Estimates for ideal, clean interfaces

According to ML-predicted r²SCAN+rVV10, Cs (111) deposited on body-centered cubic W (110) has an ideal work of separation (W<sub>sep</sub>) of 0.85 J m⁻².
At the ML-predicted r²SCAN+rVV10 level, Mo (100) deposited on BaS (100) (remark: this method failed a lab check: work of separation) shows an ideal work of separation (W<sub>sep</sub>) of 1.4 J m⁻².
At the ML-predicted r²SCAN+rVV10 level, NaN<sub>3</sub> (01-12) deposited on HfSe<sub>3</sub> (001) shows an ideal work of separation (W<sub>sep</sub>) of 0.27 J m⁻².
According to ML-predicted r²SCAN+rVV10, Ni<sub>3</sub>Si (110) deposited on Fe<sub>3</sub>Si (110) has an ideal work of separation (W<sub>sep</sub>) of 4.6 J m⁻².
According to ML-predicted r²SCAN+rVV10, the Re (0001)/NiGe (111) interface (remark: this method has passed no lab check, and failed one on pairs that react) has a separation work of 3.93 J m⁻².
At the ML-predicted r²SCAN+rVV10 level, MnIr (101) deposited on Cu<sub>3</sub>Sn (100) shows an ideal work of separation (W<sub>sep</sub>) of 3.43 J m⁻².
According to ML-predicted r²SCAN+rVV10, CsBr (110) deposited on CuAlS<sub>2</sub> (110) has an ideal work of separation (W<sub>sep</sub>) of 0.45 J m⁻².
According to ML-predicted r²SCAN+rVV10, ZnTe (110) deposited on Ba<sub>2</sub>CaWO<sub>6</sub> (001) has an ideal work of separation (W<sub>sep</sub>) of 0.54 J m⁻².
According to ML-predicted r²SCAN+rVV10, AlInN<sub>2</sub> (100) [wurtzite (11-20)] deposited on MnTiO<sub>3</sub> (01-12) has an ideal work of separation (W<sub>sep</sub>) of 3.13 J m⁻².
At the ML-predicted r²SCAN+rVV10 level, Al (110) deposited on BaSnO<sub>3</sub> (110) (remark: this method failed a lab check: work of separation) shows an ideal work of separation (W<sub>sep</sub>) of 2.37 J m⁻².
According to ML-predicted r²SCAN+rVV10, the Zn (0001)/SrHfO<sub>3</sub> (001) interface (remark: this method failed a lab check: a work of adhesion's change between two substrates) has a separation work of 0.83 J m⁻².
At the ML-predicted r²SCAN+rVV10 level, LaCu<sub>2</sub> (10-11) deposited on Sr<sub>2</sub>NBr (10-14) (remark: this method failed a lab check: work of separation) shows an ideal work of separation (W<sub>sep</sub>) of 1 J m⁻².